Estimated by a model fitted to DFT

According to estimated r2SCAN+rVV10, Rh (111) in contact with Nb-terminated NbB2 (0001) (aluminium diboride type) (remark: this method has passed no lab check, and failed one on pairs that react) has a work of separation (WoS) of 6.2 J/m2.
According to estimated r2SCAN+rVV10, a TmIn3 (100) (Pm-3m)/Mo (100) (Im-3m) stack has a work of interfacial separation of 3.9 J/m2.
At the estimated r2SCAN+rVV10 level, Fm-3m Co2FeAl(110) on I41md TaP(001) shows a work of interfacial separation of 4.7 J/m2.
According to estimated r2SCAN+rVV10, P63/mmc Na3As(0001) on P6322 BaAl2O4(0001) has a work of interfacial separation of 2.1 J/m2.
At the estimated r2SCAN+rVV10 level, a VRh3 (111) (Pm-3m)/Te2O5 (100) (P21) stack (remark: this method failed a lab check: work of separation) shows a work of interfacial separation of 2.9 J/m2.
According to estimated r2SCAN+rVV10, an InGaAs2 (001) (P-4m2) [zincblende (100)]/SrCuAs (10-10) (P63/mmc) stack has a work of interfacial separation of 1.2 J/m2.
According to estimated r2SCAN+rVV10, a HfB2 (10-11) (P6/mmm)/HfC (100) (Fm-3m) stack has a work of interfacial separation of 2.6 J/m2.
According to estimated r2SCAN+rVV10, a RuAl (100) (Pm-3m)/PbSe (110) (Fm-3m) stack (remark: this method failed a lab check: work of separation) has a work of interfacial separation of 2.6 J/m2.